1. Ca2MgAs2 (Cmc21), interstitial As: ML-HSE06 (remark: further charges may be stable) charge-state transition level (0/-1) referenced to the VBM 0.97 eV
2. tetragonal BaCuFeO3 (P4/nmm): ML-r2SCAN+U bulk modulus B 110 GPa
3. amorphous MgSe (atomic ratio Mg:Se = 8:92): ML-r2SCAN+rVV10 (remark: a learned potential made the glass) ΔE_form -0.05 eV/atom
4. tetragonal CaMg3Rh4 (P4/mmm): ML-r²SCAN Drude plasma energy ħΩ_p 6.07 eV
5. Mg2P2Se6 (R-3), N on Se's site: ML-r2SCAN+rVV10 with HSE06 band edges (remark: further charges may be stable) charge-state transition level (0/-1) referenced to the VBM 0.51 eV
6. monoclinic Fr2KCeF6 (C2/m): ML-r2SCAN+U and HSE06 total (electronic + ionic) dielectric constant 9.2
7. KNbO3/SrHf0.5Zr0.5O3 on a (001) PbSnO3 substrate: an ML model of a dielectric-dependent hybrid + spin-orbit coupling (remark: this method failed a lab check) valence-band edge of KNbO3 above that of SrZr0.5Hf0.5O3 0.69 eV
8. amorphous Zr86Ca14 oxynitride with 59% N: ML-r2SCAN+rVV10 (remark: a learned potential made the glass) tensile modulus 136 GPa
9. Li2MgO2 (P-3m1), N on O's site: ML-HSE06 (remark: further charges may be stable) charge-state transition level (+1/0) referenced to the VBM 1.25 eV
10. orthorhombic Sc5Ge4 (Pmm2): ML-r²SCAN unscreened plasma frequency ωp from the r²SCAN functional 2.33 eV
11. cubic Zn3InCu2 (Pm-3m), Vac(Zn)×, Zn-rich: ML-r²SCAN E_form 0.11 eV
12. RbNaBaBr2Cl2 (Pmc21), temperature: 300: ML-r²SCAN average lattice thermal conductivity κL at room temperature without isotope scattering (Boltzmann transport equation, r2SCAN) 0.55 W m⁻¹ K⁻¹
13. orthorhombic K4UO5 (Fmmm): ML-r²SCAN (remark: without LO-TO splitting) highest phonon wavenumber at q = 0 (without LO–TO splitting) 658 cm-1
14. BiGeSbO6 (P-31c), Sr on Ge's site: ML-HSE06 (remark: further charges may be stable) charge-state transition level (0/-1) referenced to the VBM 0.35 eV
15. monoclinic HfFeTi (Pc), (011) face: ML-r²SCAN work function 3.58 eV
16. monoclinic Rb2NaLa6Ta2NbO18 (P21), (110) face: ML-r²SCAN specific surface energy 0.83 J/m²